Estimated by a model fitted to DFT

Lu in place of one Hf atom next to substitutional W on the Hf sublattice in HfO2 (space group Pca21) was studied in ML-predicted HSE06 (remark: shallow levels aren't counted), where its ε(-2/-4) − E_V equals 5.27 eV.